Task: estimate the ML-r2SCAN meta-GGA result for amorphous Ta43Al31La26 oxide (remark: a learned potential made the glass).
Answer: static dielectric constant 17

Q: What does ML-r²SCAN+rVV10 give for amorphous GeO2-ZrO2-TiO2 (molar ratio 68:21:11) (remark: a learned potential made the glass)?
A: The formation energy is -2.3 eV/atom.

Q: What does ML-r2SCAN meta-GGA give for a dilute Sn solute in Cu (copper)?
A: The heat of solution from its element is 0.5 eV.

Task: estimate the ML-r2SCAN meta-GGA result for a (110) slab of tetragonal Sr(BF4)2 (strontium tetrafluoroborate) in P-4n2.
Answer: surface energy 0.2 J/m2

Task: estimate the ML-HSE06 hybrid DFT result for Sb on Ge's site in BeGeSb2 in I-42d (remark: further charges may be stable).
Answer: transition level above valence band (+1/0) 0.6 eV

Q: What does ML-r²SCAN+rVV10 give for rhombohedral TiTeO in R-3m?
A: The estimated band gap is 0.0 eV.

Task: estimate the ML-r2SCAN meta-GGA result for the a-SiO2/a-HfO2 interface with CeO_x interlayer (Ce dose 3.6×10¹⁴ cm⁻²) (remark: a learned potential made the glass; this method failed a lab check; the HfO2 is largely crystalline).
Answer: threshold shift -0.49 V

Q: What does ML-r2SCAN meta-GGA give for RbNa2CdH5 in Pmmm?
A: The energy of formation is -0.2 eV/atom.

Q: What does ML-HSE06 hybrid DFT give for a (101) slab of orthorhombic Ba2CaSe3 in Pnma (from the bulk band edges)?
A: The ionization energy is 4.7 eV.

Q: What does ML-r²SCAN+rVV10 give for aluminum(111)/niobium pentoxide (100) (remark: this method failed a lab check)?
A: The work of separation is 1.2 J/m².

Task: estimate the ML-HSE06 hybrid DFT result for orthorhombic ordered Hg0.5Zn0.5O in Ama2.
Answer: electronic permittivity 4.6

Task: estimate the ML-r2SCAN meta-GGA result for orthorhombic SrGa2Se4 (strontium selenogallate) in Cccm.
Answer: mean lattice thermal conductivity with one isotope of each element at 300 K by the Boltzmann equation in r2SCAN 2.6 W/(m K)

Q: What does ML-HSE06 hybrid DFT give for interstitial oxygen (O_i) in monoclinic Sc2Mo4O15 in P21/c (remark: further charges may be stable)?
A: The transition level above valence band (0/-1) is 3.0 eV.

Q: What does ML-r²SCAN+rVV10 give for amorphous Al0.58Ta0.42O1.65N0.18 (remark: a learned potential made the glass)?
A: The Young's modulus is 132 GPa.

Task: estimate the ML-r²SCAN+U result for a neutral oxygen-site vacancy (v_O) in orthorhombic Ti22V2O49 in Pmm2 (O-rich limit).
Answer: defect formation energy 0.9 eV

Q: What does ML-r²SCAN+rVV10 give for orthorhombic RaSr2CaWO7 in C222?
A: The shear modulus is 59 GPa.

Task: estimate the ML-r²SCAN+rVV10 result for a Pnma neodymium scandate (100)/Fd-3m lanthanum zirconate (110) stack (remark: this method failed a lab check).
Answer: work of separation 1.1 J/m²

Task: estimate the ML model of an optimally tuned hybrid with spin-orbit coupling result for SrCoO2 in Pca21.
Answer: estimated band gap 3.4 eV

Q: What does ML-r2SCAN meta-GGA give for a diiron boride/SiGe(001) stack?
A: The interface energy is 2.4 J/m².

Task: estimate the ML-HSE06 hybrid DFT result for a phosphorus dopant on a tellurium site (PTe) in monoclinic Nb2SiTe4 in P21/c (remark: further charges may be stable).
Answer: transition level above valence band (+1/0) 0.0 eV

Q: What does ML-r2SCAN meta-GGA give for orthorhombic BaC8 in Fddd?
A: The estimated band gap is 0.0 eV.

Task: estimate the ML-r²SCAN+rVV10 with HSE06 band edges result for P2/c ScTaO4(010) on I-42d CuGaS2(110).
Answer: valence offset (film less substrate) -2.9 eV

Q: What does ML-r²SCAN+rVV10 give for a (001) slab of tetragonal CaMnAs2 in P4/nmm?
A: The work function is 4.8 eV.

Q: What does ML-r2SCAN meta-GGA give for tetragonal Bi2O2(SeO4) in P4mm?
A: The estimated band gap is 2.5 eV.